Machine-learning estimates for real and hypothetical materials

Task: estimate the ML-r2SCAN meta-GGA result for PrPdHg in P-62m.
Answer: longitudinal sound velocity 3.35 km s⁻¹